Estimates from a network trained on simulations for known or invented materials (not simulated directly):

[ML-r2SCAN+rVV10] Pd2As in Pnma, (210) surface: work function = 4.98 eV
[ML-r2SCAN+rVV10 with HSE06 band edges] interface between Ag(001) and LiF(001) (rock salt structure): n-type barrier height = 6.07 eV
[ML-r2SCAN+rVV10] amorphous Ag47Hf42Bi11 oxide (remark: a learned potential made the glass): tensile modulus = 84 GPa
[ML-r2SCAN+rVV10 with HSE06 band edges] I4/mcm W2B(001) on P4/nmm WO3(001) (remark: this method failed a lab check): n-type barrier height = -0.94 eV
[ML-r2SCAN meta-GGA] Zn in I4/mmm, dilute Al solute: solution energy relative to the elemental solute = 0.13 eV
[ML-r2SCAN meta-GGA] TiAsN3 in P-1: E_form = -0.56 eV per atom
[ML-HSE06 hybrid DFT] takedaite (Ca3(BO3)2), beryllium dopant on a boron site (remark: further charges may be stable): acceptor ionization energy (−/0) = 1.06 eV
[ML-HSE06 hybrid DFT] Hg4PbO4 in P-1, no. 2: estimated electronic band gap = 2.00 eV
[ML-r2SCAN+rVV10 with HSE06 band edges] interface between Ag(001) and LaPO4(001) (monazite structure): n-type barrier height = 3.07 eV
[ML-r2SCAN+rVV10 with HSE06 band edges] cubic CaS(100) grown on trigonal PtS2(0001): valence band offset ΔEv (positive if lower in PtS2) = 0.17 eV
[ML-r2SCAN+rVV10] a-ZrHfON (21.1 at.% Zr, 14.6 at.% Hf, 50.2 at.% O and 14.1 at.% N) (remark: a learned potential made the glass): formation energy relative to the pure elements = -3.21 eV per atom
[ML-r2SCAN and r2SCAN+rVV10] PtN2O6F2 in P1, no. 1: static dielectric constant = 4.63